{"formula": "LaIn2Ti", "sg": "P4/mmm", "xc": "ML-r2SCAN", "least unscreened plasma energy over polarisations [eV]": 2.5}
{"formula": "Y8GeRe3S3", "sg": "R-3m", "xc": "ML-r2SCAN+rVV10", "least unscreened plasma energy over polarisations [eV]": 1.7}